# Values estimated by a neural network for known or invented materials

crystal, space group, method, result
monoclinic MnRhTe4, "P2/m, #10", ML-r²SCAN+rVV10, imaginary part of the dielectric constant due to interband transitions at 1.25 eV 21.8
NiSe2O7, P-4m2, ML-DFT (r2SCAN), electron effective mass along c 0.71 m0